At the ML-r2SCAN meta-GGA level, crystalline MoTaN2/Al2O3 (remark: a learned potential made the glass; this method failed a lab check) shows an effective workfunction Φ_eff of 4.86 eV.